Predictions of a model fitted to DFT for materials that may not exist (not first-principles results).

Compound	Symmetry	Method	Result
AgGa5Te4Se4	P-42m	ML-r2SCAN and r2SCAN+rVV10	ionic permittivity 2.89
Ni2Au3Pt	C2/m	ML-DFT-r2SCAN	states at the Fermi level 0.637 per eV per atom